Machine-learning estimates, not calculations

ML-predicted HSE06 run on diamond (C), P on the C site paired with a Te_C substitution finished: binding energy (attraction positive) for P_C(+1) + Te_C(+2) → P_C–Te_C(+3) = -3.57 eV
estimated HSE06 run on silicon, complex of an empty Si lattice site and a single Co interstitial at nearest-neighbour separation finished: binding energy (positive if they attract) (between neutral defects) = 2.11 eV
ML-HSE06 run on rutile SnO2, As_Sn-Nb_Sn complex finished: binding energy (attraction positive) for As_Sn(-1) + Nb_Sn(+1) → As_Sn–Nb_Sn(0) = 0.91 eV
ML-predicted HSE06 run on hexagonal GaN, complex of one Cu atom in an interstitial position and P occupying one N site at nearest-neighbour separation finished: binding energy at E_F = the conduction band's bottom = 0.49 eV